Approximate values from a learned model for known or invented materials:

ML-r²SCAN+rVV10 gives Al10In3Te16Au5S6 [P21/c, No. 14] (T/K = 300) a median heat-carrier speed of 1.25 km s⁻¹.
ML-r²SCAN+U and HSE06 predicts that SrCaMnSnO5 [C2, No. 5] has a highest thickness-shear piezoelectric coupling K² of 2.9 %.